ML estimates for known or invented materials

Q: What does ML-DFT (PBEsol) give for the (001) surface of Ba4GaTl5MoO16 (I-4m2)?
A: The ionization potential is 5.56 eV.